ML estimates for real and hypothetical materials

amorphous Al53Ti27Fe20 oxide; ML-r²SCAN+rVV10 (remark: a learned potential made the glass); Young's modulus: 136 GPa
non-crystalline 67.5WO3–32.5Al2O3 (mol%); ML-r²SCAN+rVV10 (remark: a learned potential made the glass); Young's modulus: 57 GPa
amorphous Pb51Zr49 oxide; ML-r²SCAN+rVV10 (remark: a learned potential made the glass); Young's modulus: 55 GPa
non-crystalline Mg0.64Si0.36O0.907N0.302; ML-r²SCAN+rVV10 (remark: a learned potential made the glass); Young's modulus: 131 GPa
amorphous Ta71Nb23Si6 oxide; ML-r²SCAN+rVV10 (remark: a learned potential made the glass); Young's modulus: 83 GPa
non-crystalline 45HfO2–34CaO–21SiO2 (mol%); ML-r²SCAN+rVV10 (remark: a learned potential made the glass); Young's modulus: 99 GPa
amorphous Ti56Na44 oxide; ML-r²SCAN+rVV10 (remark: a learned potential made the glass); Young's modulus: 73 GPa
non-crystalline 37.7Al2O3–55.1ZrO2–7.2Lu2O3 (mol%); ML-r²SCAN+rVV10 (remark: a learned potential made the glass); Young's modulus: 141 GPa
non-crystalline 40Y2O3–32Ta2O5–28La2O3 (mol%); ML-r²SCAN+rVV10 (remark: a learned potential made the glass); Young's modulus: 98 GPa
non-crystalline Si62C38 (2.569 g/cm3); ML-r²SCAN+rVV10 (remark: a learned potential made the glass); Young's modulus: 195 GPa
non-crystalline 43ZnO–29CaO–20.4SnO2–7.5In2O3 (mol%); ML-r²SCAN+rVV10 (remark: a learned potential made the glass); Young's modulus: 96 GPa
a-Ti71Al15Hf14; ML-r2SCAN meta-GGA (remark: a learned potential made the glass; the modulus is about 15% above a fully relaxed glass's); Young's modulus: 99 GPa
non-crystalline Zr67N33 (2.384 g/cm3); ML-r²SCAN+rVV10 (remark: a learned potential made the glass); Young's modulus: 154 GPa
non-crystalline 74.2TiO2–25.8B2O3 (mol%); ML-r²SCAN+rVV10 (remark: a learned potential made the glass); Young's modulus: 86 GPa
amorphous Al71Ba16B13 oxynitride with 62% N; ML-r²SCAN+rVV10 (remark: a learned potential made the glass); Young's modulus: 126 GPa
amorphous Ni62Al14Ta24; ML-r2SCAN meta-GGA (remark: a learned potential made the glass; the modulus is about 15% above a fully relaxed glass's); Young's modulus: 144 GPa